{"compound": "SrSc2(SO3)4", "space_group": "P2/m", "method": "ML-r2SCAN+U", "elastic modulus c13 [GPa]": 30}
{"compound": "ZrGaSbO6", "space_group": "#102", "method": "ML-DFT (r2SCAN)", "elastic modulus c13 [GPa]": 149}
{"compound": "Ta3Bi2Cs3O12", "space_group": "#5", "method": "ML-r2SCAN+rVV10", "elastic modulus c13 [GPa]": 26}
{"compound": "dithallium triselenide", "space_group": "#36", "method": "ML-r2SCAN+rVV10", "elastic modulus c13 [GPa]": 18}
{"compound": "ZrTbSb", "space_group": "#139", "method": "ML-r2SCAN+rVV10", "elastic modulus c13 [GPa]": 54}
{"compound": "Sn2La5Te2", "space_group": "#7", "method": "ML-DFT (r2SCAN)", "elastic modulus c13 [GPa]": 34}
{"compound": "La2RhHo", "space_group": "#139", "method": "ML-DFT (r2SCAN)", "elastic modulus c13 [GPa]": 31}
{"compound": "Lu4Ca5Ge10", "space_group": "#65", "method": "ML-DFT (r2SCAN)", "elastic modulus c13 [GPa]": 37}
{"compound": "Cu2CrF8", "space_group": "#5", "method": "ML-DFT (r2SCAN)", "elastic modulus c13 [GPa]": 63}
{"compound": "Li3Sc2Al3O9", "space_group": "#14", "method": "ML-DFT (r2SCAN)", "elastic modulus c13 [GPa]": 75}
{"compound": "Sr12Cu9IrRh2", "space_group": "Pmm2", "method": "ML-DFT (r2SCAN)", "elastic modulus c13 [GPa]": 23}
{"compound": "SnAuMg6", "space_group": "#123", "method": "ML-DFT (r2SCAN)", "elastic modulus c13 [GPa]": 39}
{"compound": "In9MnY3K2Te20", "space_group": "#4", "method": "ML-DFT (r2SCAN)", "elastic modulus c13 [GPa]": 14}
{"compound": "AgIr2Ca3", "space_group": "#123", "method": "ML-DFT (r2SCAN)", "elastic modulus c13 [GPa]": 49}
{"compound": "Mn12V9Co6Re", "space_group": "P-62m", "method": "ML-DFT (r2SCAN)", "elastic modulus c13 [GPa]": 69}
{"compound": "Sr3YMg6Ga2Au6", "space_group": "Pmm2", "method": "ML-DFT (r2SCAN)", "elastic modulus c13 [GPa]": 47}
{"compound": "Sn3Sc18Ge2S7N6", "space_group": "#187", "method": "ML-DFT (r2SCAN)", "elastic modulus c13 [GPa]": 62}
{"compound": "Pd2Ba5", "space_group": "#15", "method": "ML-DFT (r2SCAN)", "elastic modulus c13 [GPa]": 11}
{"compound": "C12H16Cu3N16O2", "space_group": "C2/m", "method": "ML-r2SCAN+rVV10", "elastic modulus c13 [GPa]": 19}
{"compound": "ScInGe", "space_group": "P63/mmc", "method": "ML-DFT (r2SCAN)", "elastic modulus c13 [GPa]": 43}
{"compound": "Pt4Sc3Ge", "space_group": "#166", "method": "ML-DFT (r2SCAN)", "elastic modulus c13 [GPa]": 109}
{"compound": "Ni6ScGe4", "space_group": "#166", "method": "ML-DFT (r2SCAN)", "elastic modulus c13 [GPa]": 112}
{"compound": "Sr4SbNTe", "space_group": "#63", "method": "ML-r2SCAN+rVV10", "elastic modulus c13 [GPa]": 23}
{"compound": "N2F13", "space_group": "#2", "method": "ML-r2SCAN+rVV10", "elastic modulus c13 [GPa]": 4}